{"formula": "Li4RhSbO6", "sg": "C2, No. 5", "xc": "ML-r²SCAN", "electron effective mass m* [mₑ]": 2.9}
{"formula": "BaSnSe8S2", "sg": "P6_3, No. 173", "xc": "ML-r²SCAN+rVV10", "electron effective mass m* [mₑ]": 0.55}
{"formula": "CsGaReF8", "sg": "P-1, No. 2", "xc": "ML-r²SCAN", "electron effective mass m* [mₑ]": 24.7}
{"formula": "NaBMo2O8", "sg": "Pbcn, No. 60", "xc": "ML-r²SCAN", "electron effective mass m* [mₑ]": 5.4}
{"formula": "RbAuBr2Cl2", "sg": "C2/c", "xc": "ML-r²SCAN+rVV10", "electron effective mass m* [mₑ]": 1.88}
{"formula": "LaSeF", "sg": "Pnma", "xc": "ML-r²SCAN", "electron effective mass m* [mₑ]": 0.91}
{"formula": "Li4LaScCu2Te4Se2", "sg": "C2, No. 5", "xc": "ML-r²SCAN+rVV10", "electron effective mass m* [mₑ]": 0.83}
{"formula": "Cs2NaInAs8", "sg": "P-1", "xc": "ML-r²SCAN+rVV10", "electron effective mass m* [mₑ]": 0.57}
{"formula": "C28H32N6", "sg": "P-1, No. 2", "xc": "ML-r²SCAN", "electron effective mass m* [mₑ]": 5.7}
{"formula": "Fe3Si2BiO10", "sg": "P1, No. 1", "xc": "ML-r²SCAN+U", "electron effective mass m* [mₑ]": 26.6}
{"formula": "TbCuS2", "sg": "P-4m2, No. 115", "xc": "ML-r²SCAN", "electron effective mass m* [mₑ]": 0.47}
{"formula": "C12H12CdN4O5S", "sg": "P-1, No. 2", "xc": "ML-r²SCAN+rVV10", "electron effective mass m* [mₑ]": 8.4}
{"formula": "SnClBr", "sg": "R-3m", "xc": "ML-r²SCAN, without spin-orbit coupling", "electron effective mass m* [mₑ]": 0.49}
{"formula": "AlTeBr", "sg": "Pnnm, No. 58", "xc": "ML-r²SCAN+rVV10", "electron effective mass m* [mₑ]": 0.51}
{"formula": "KNdTe2", "sg": "R-3m, No. 166", "xc": "ML-r²SCAN+rVV10", "electron effective mass m* [mₑ]": 0.48}
{"formula": "Se22H14F8O14", "sg": "P-1, No. 2", "xc": "ML-r²SCAN+rVV10", "electron effective mass m* [mₑ]": 5.6}